# Surrogate-model predictions for known or invented materials (not first-principles results)

According to ML-r2SCAN with HSE06 band edges, the point defect Cl_O in Ge(TeO3)2 (P21/c) (remark: further charges may be stable) has a (−1/0) level relative to the valence band maximum of 4.1 eV. According to ML-DFT-HSE06, the point defect S_F in CsBi3F10 (Fm-3m) (remark: further charges may be stable) has a (−1/0) level relative to the valence band maximum of 2.5 eV. According to ML-r2SCAN+rVV10 with HSE06 band edges, vanadium incorporated on the indium sublattice in AgMg2InTe4 (I-42m) (remark: further charges may be stable) has a (−1/0) level relative to the valence band maximum of 1.7 eV. According to ML-DFT-HSE06, the point defect Al_Si in triclinic CaSi2O5 (remark: further charges may be stable) has a (−1/0) level relative to the valence band maximum of 0.8 eV. At the ML-r2SCAN with HSE06 band edges level, the point defect Li_Zn in Ag2ZnSiS4 (Pc) (remark: further charges may be stable) shows a (−1/0) level relative to the valence band maximum of 0.3 eV. At the ML-r2SCAN with HSE06 band edges level, the point defect Os_O in BaGe2O5 (Cmce) (remark: further charges may be stable) shows a (−1/0) level relative to the valence band maximum of 2.9 eV. At the ML-DFT-HSE06 level, Se on O's site in K8LiBe3PO10 (P-1) (remark: further charges may be stable) shows a (−1/0) level relative to the valence band maximum of 4.2 eV. At the ML-DFT-HSE06 level, P vacancy in NaCdP (P4/nmm) (remark: further charges may be stable) shows a (−1/0) level relative to the valence band maximum of 1.2 eV.